Estimates for ideal, clean interfaces

Q: What does surrogate r²SCAN+rVV10 give for orthorhombic LaLuO<sub>3</sub>(100)/tetragonal PbTiO<sub>3</sub>(100)?
A: The work of separation is 1.93 J/m².

Q: What does surrogate r²SCAN+rVV10 give for Fm-3m Cs2PtCl6(100) on R-3c TeO3(01-12)?
A: The work of separation is 0.39 J/m².

Q: What does surrogate r²SCAN+rVV10 give for body-centered cubic Li(100)/cubic RbBr(100) (remark: this method failed a lab check: work of separation)?
A: The work of separation is 0.24 J/m².

Task: estimate the surrogate r²SCAN+rVV10 result for CuAu(101) on Ni2B(101) (CuAl2 structure) (remark: this method has passed no lab check, and failed one on pairs that react).
Answer: work of separation 3.27 J/m²

Q: What does surrogate r²SCAN+rVV10 give for 3C-Ag(111)/cubic InAs(110) (remark: this method failed a lab check: work of separation)?
A: The work of separation is 1.11 J/m².

Task: estimate the surrogate r²SCAN+rVV10 result for P4/mmm FePt(101) on P6/mmm LaCu2(10-11).
Answer: work of separation 3.04 J/m²

Task: estimate the surrogate r²SCAN+rVV10 result for body-centered cubic W(100)/tetragonal Nb<sub>5</sub>Si<sub>3</sub>(100).
Answer: work of separation 5.03 J/m²

Task: estimate the surrogate r²SCAN+rVV10 result for C2/m TaAs2(20-1) on Fm-3m Cu(111).
Answer: work of separation 2.42 J/m²

Q: What does surrogate r²SCAN+rVV10 give for face-centered cubic Rh(100)/L12 VRh<sub>3</sub>(110)?
A: The work of separation is 5.57 J/m².

Task: estimate the surrogate r²SCAN+rVV10 result for I4/mcm Fe2B(001) on I4/mcm Ba3SiO5(001) (remark: this method failed a lab check: work of separation).
Answer: work of separation 1.4 J/m²

Q: What does surrogate r²SCAN+rVV10 give for P63/mmc Ti2AlN(10-10) on P21/c ZrO2(110) (remark: this method failed a lab check: work of separation)?
A: The work of separation is 1.16 J/m².

Q: What does surrogate r²SCAN+rVV10 give for Al(111)/C49-structured ZrSi<sub>2</sub>(001) (remark: this method has passed no lab check, and failed one on pairs that react)?
A: The work of separation is 2.15 J/m².

Task: estimate the surrogate r²SCAN+rVV10 result for orthorhombic GeS(100)/orthorhombic KCuO<sub>2</sub>(010).
Answer: work of separation 0.23 J/m²

Q: What does surrogate r²SCAN+rVV10 give for L12 ScRh<sub>3</sub>(111)/L12 PaIr<sub>3</sub>(100)?
A: The work of separation is 4.43 J/m².

Q: What does surrogate r²SCAN+rVV10 give for TaN(10-10) (P-6m2)/hexagonal Zr<sub>5</sub>Al<sub>3</sub>C(10-10)?
A: The work of separation is 2.73 J/m².

Q: What does surrogate r²SCAN+rVV10 give for orthorhombic SrSn(001)/orthorhombic Nb<sub>2</sub>C(100)?
A: The work of separation is 2.11 J/m².